tetragonal AgGaI₄ (space group I4̄, No. 82) by ML-r2SCAN+rVV10 and r2SCAN → largest effective transverse piezoelectric coefficient of a clamped film 0.105 C m⁻²
monoclinic TaMo₂O₈ (space group Cm, No. 8) by ML-r2SCAN+U and HSE06 → largest effective transverse piezoelectric coefficient of a clamped film 0.69 C m⁻²
monoclinic arsenic dioxide (space group C2, No. 5) by ML-r2SCAN+rVV10 and r2SCAN → largest effective transverse piezoelectric coefficient of a clamped film 0.61 C m⁻²
AgYGeS4 (space group P21) by ML-r2SCAN+rVV10 and r2SCAN → largest effective transverse piezoelectric coefficient of a clamped film 0.292 C m⁻²
triclinic Sr₄Ac₃LaP₄S₄ (space group P1, No. 1) by ML-r2SCAN+rVV10 and r2SCAN → largest effective transverse piezoelectric coefficient of a clamped film 0.144 C m⁻²
Mg2Al4Sn3Te2Se4 (space group C2) by ML-r2SCAN+rVV10 and r2SCAN → largest effective transverse piezoelectric coefficient of a clamped film 0.224 C m⁻²
trigonal La(HSnO₂)₃ (space group P312, No. 149) by ML-r2SCAN → largest effective transverse piezoelectric coefficient of a clamped film 0.38 C m⁻²
tetragonal CuFeMoO₆ (space group P4₂nm, No. 102) by ML-r2SCAN+U and HSE06 → largest effective transverse piezoelectric coefficient of a clamped film 0.63 C m⁻²
Ho3CuGeS7 (space group P63) by ML-r2SCAN → largest effective transverse piezoelectric coefficient of a clamped film 1.73 C m⁻²
orthorhombic Mg₂CdO₃ (space group Cmc2₁, No. 36) by ML-r2SCAN → largest effective transverse piezoelectric coefficient of a clamped film 1.66 C m⁻²
Mg3Au2Si3O12 (space group Cc) by ML-r2SCAN+U and HSE06 → largest effective transverse piezoelectric coefficient of a clamped film 0.55 C m⁻²
rhombohedral La(TlCO₂)₃ (space group R3m, No. 160) by ML-r2SCAN → largest effective transverse piezoelectric coefficient of a clamped film 0.41 C m⁻²
tetragonal CaNa₂SnS₄ (space group I4̄2m, No. 121) by ML-r2SCAN+rVV10 and r2SCAN → largest effective transverse piezoelectric coefficient of a clamped film 1.32 C m⁻²
orthorhombic YBiAl₂O₆ (space group Imm2, No. 44) by ML-r2SCAN → largest effective transverse piezoelectric coefficient of a clamped film 2.06 C m⁻²
triclinic RaLaSrNbO₆ (space group P1, No. 1) by ML-r2SCAN → largest effective transverse piezoelectric coefficient of a clamped film 0.74 C m⁻²
MnAl2TeSe3 (space group P1) by ML-r2SCAN+rVV10 and PBEsol+U → largest effective transverse piezoelectric coefficient of a clamped film 0.169 C m⁻²